Machine-learning estimates, not calculations

At the ML-estimated HSE06 level, a F atom occupying an O site next to a Li_i interstitial in monoclinic HfO2 (space group P21/c) shows a binding energy with the Fermi level at the conduction band's bottom of 0.57 eV.